Estimated by a model fitted to DFT

film of NdZn(100) [Pm-3m] on Rb2SnCl6(100) [Fm-3m] by surrogate r2SCAN+rVV10 (remark: this method failed a lab check: work of separation) -> work of separation 0.6 J/m²
film of Lu(10-10) [P6_3/mmc] on Co2Si(100) [Pnma] by surrogate r2SCAN+rVV10 -> work of separation 4.67 J/m²
film of Ga2O3(100) [C2/m] on RuSe2(100) [Pa-3] by surrogate r2SCAN+rVV10 -> work of separation 0.48 J/m²
Pm-3n V3Sb(110) on F-43m LiAlGe(110) by surrogate r2SCAN+rVV10 (remark: this method failed a lab check: work of separation) -> work of separation 3.08 J/m²